# Learned estimates of DFT results (not simulated directly)

formula	symmetry	case	theory	remark	result
CaMoO4	I41/a	-	ML-r2SCAN meta-GGA	-	mean κ$_{lat}$ at room temperature with no phonon–isotope scattering (r2SCAN phonon BTE) 3.5 W m-1 K-1
MnGeVF6	Pca21	-	ML-r2SCAN+U	-	m$_{e}$* 1.15 m₀
(0001)-oriented TiN$_{2}$O$_{6}$ surface	No. 163	from the bulk band edges	ML-HSE06 hybrid DFT	-	VBM depth below vacuum 8.75 eV
Cs2LiFeF6	Fm-3m	(111) surface, from the bulk band edges	ML-r2SCAN+U	-	VBM depth below vacuum 6.34 eV
GaSb/In$_{0.6875}$Al$_{0.3125}$As$_{0.875}$Sb$_{0.125}$ heterojunction on a (001) GaAs$_{0.1875}$Sb$_{0.8125}$ substrate	-	-	ML-HSE06 + spin-orbit coupling	this method failed a lab check	hole barrier from GaSb into In$_{0.6875}$Al$_{0.3125}$As$_{0.875}$Sb$_{0.125}$ 0.68 eV
a-S$_{0.62}$As$_{0.22}$Sb$_{0.1}$Ga$_{0.06}$	-	-	ML-r2SCAN+D3	a learned potential made the glass	ΔE$_{f}$ -0.17 eV/atom
W3Si2O13	P1	-	ML-r2SCAN+U	-	enthalpy of formation -2.45 eV/atom
NaMgAlH$_{6}$	No. 216	-	ML-r2SCAN meta-GGA	-	m$_{e}$* 0.39 m₀